Crystal  Symmetry  System  Functional  Frequency ω at which the normalized cumulative κL reaches 90% [cm^-1]
ordered Ba₁.₅Ca₀.₅MgTe₂.₂₅Se₀.₇₅  C2/m, monoclinic  temp. 300 K  ML-r2SCAN+rVV10  89
TaAuSeO3  F-43m  at 300 K  ML-r2SCAN  205
ordered ZnTe₀.₅S₀.₅  I4̄2d, tetragonal  temp. 300 K  ML-r2SCAN+rVV10  75
Rb2TcCl6  Fm-3m  at 300 K  ML-r2SCAN+rVV10  87
CsKRb₂GeO₄  R3, rhombohedral  temp. 300 K  ML-r2SCAN  98
Sr₃Sc₂TeO₉  P6₃mc, hexagonal  temp. 300 K  ML-r2SCAN  377
MnZn₂Fe₉O₁₇ (manganese zinc iron oxide)  P1̄, triclinic  temp. 300 K  ML-r2SCAN+U  159
Ba₃Co₂TeO₉  P6₃mc, hexagonal  temp. 300 K  ML-r2SCAN+U  221